A machine-learned model estimated all of the following values to approximate the stated functional; they are not calculations or measurements. Some random noise has been added.

For Zr at an interstitial site placed at the amorphous Al0.6Ti0.4O1.7-on-Si(001) interface (remark: an idealized interface; a learned potential made the glass), we find the surrogate r2SCAN interface segregation energy to be -2.2 eV.
Density functional theory with surrogate r2SCAN puts the interfacial segregation energy (energy at the preferred interface site, taking the semiconductor interior as zero) for Bi on the Si sublattice sitting between the ScZn film and the Si(001) surface (remark: an idealized interface) at about -1.9 eV.
The surrogate HSE06 result for the binding energy of the added interstitial of one Pd atom in an interstitial position attached to the vacancy-dopant cluster Ge2V in Si (remark: all defects neutral) is 4.0 eV.
System: a single In3TeV defect in Ge (remark: all defects neutral); functional: surrogate HSE06; total vacancy-dopant binding energy: 5.31 eV.
The pair binding energy (neutral charge states, negative if unbound) obtained with surrogate HSE06 for a vacancy on the Ga sublattice in the first coordination shell of Sb at a site normally held by Ga in InGaZnO4 (P2/m) is 5.1 eV.
Checked the surrogate r2SCAN work of separation (relaxed, with the impurity staying on whichever surface gives the lower energy) for AgMg(110)/W2B(101) (CuAl2 structure) with 13.2 atoms/nm² of C between film and substrate (remark: not checked against measurements) and got 1.51 J/m².
As for the Os(0001)/TiO2(100) (rutile structure) boundary decorated with H at 0.70 monolayer coverage (remark: not checked against measurements), the relaxed interfacial work of separation with surrogate r2SCAN comes out at 0.11 J/m2.
For F at an interstitial site at the buried interface of amorphous Ca0.8Ge0.2O1.2-covered SiGe(001) (remark: an idealized interface; a learned potential made the glass), the segregation energy (final minus initial energy as the dopant leaves the semiconductor interior for the best interface site) expected from surrogate r2SCAN is -1.8 eV.
The surrogate r2SCAN+rVV10 number for the relaxed separation energy per unit area of Fe2P-type Pd2Si(0001) coated with W(110), with S at 0.73 monolayer coverage at the boundary (remark: this method has passed no lab check, and failed one on pairs that react) is 1.1 J/m2.
We consider one Fe atom in place of a host Ce atom as a nearest neighbour of a single C interstitial in CeO2 (Fm-3m), for which the surrogate HSE06 neutral complex binding energy is 3.82 eV.
With surrogate r2SCAN, the dopant segregation energy (best interface site relative to the semiconductor interior, negative if the interface is preferred) for one Ni atom in an interstitial position at the interface of Si(001) with an overlayer of amorphous Nb2O5 (remark: an idealized interface; a learned potential made the glass) is -0.7 eV.
When the Hf_i defect at the plane of contact between Mo3P and Si(111) (remark: an idealized interface) is treated with surrogate r2SCAN, the best-site segregation energy (interface minus semiconductor interior) is about -2.3 eV.
